Estimated by a model fitted to DFT

cubic BN, complex of C occupying one B site and Si on the B sublattice at nearest-neighbour separation / surrogate HSE06 (remark: shallow levels aren't counted) / (+2/0) level measured from the valence band maximum: 4.04 eV